BaPdTeO6 [P312], O vacancy by ML-r2SCAN with HSE06 band edges (remark: further charges may be stable) => transition level above valence band (+1/0) 1.56 eV
Zn2SnSiN4 [Pmn21], Al on Zn's site by ML-HSE06 (remark: further charges may be stable) => transition level above valence band (+1/0) 2.53 eV
Cd3Ge3As2N4 [Pmmm, #47], In(Cd) by ML-HSE06 (remark: further charges may be stable) => transition level above valence band (+1/0) 0.58 eV
K2CdO2 [Pbcn, #60], In(Cd) by ML-HSE06 (remark: further charges may be stable) => transition level above valence band (+1/0) 2.64 eV
BaMn2(CO3)2F2 [Cmcm, #63], V(F) by ML-HSE06 (remark: further charges may be stable) => transition level above valence band (+1/0) 4.08 eV
CuInTe2 [I-42d], interstitial Cu by ML-HSE06 (remark: further charges may be stable) => transition level above valence band (+1/0) 1.02 eV
CuGa3As2Te2 [P-4m2, #115], Mg(Cu) by ML-r2SCAN+rVV10 with HSE06 band edges (remark: further charges may be stable) => transition level above valence band (+1/0) 0.94 eV
Ga2Si2O7 [P21/c, #14], In(Ga) by ML-DD-RSH-CAM (remark: further charges may be stable) => transition level above valence band (+1/0) 2.14 eV
B4S3O3 [Pnma, #62], B(i) by ML-DD-RSH-CAM (remark: further charges may be stable) => transition level above valence band (+1/0) 3.10 eV
Ca3P2 [Pnma], interstitial P by ML-HSE06 (remark: further charges may be stable) => transition level above valence band (+1/0) 0.68 eV
titanium dioxide (TiO2) [P21/c, #14], Si(Ti) by ML-HSE06 (remark: further charges may be stable) => transition level above valence band (+1/0) 0.58 eV
Li2W2O7 [P-1], Zr on Li's site by ML-r2SCAN with HSE06 band edges (remark: further charges may be stable) => transition level above valence band (+1/0) 4.05 eV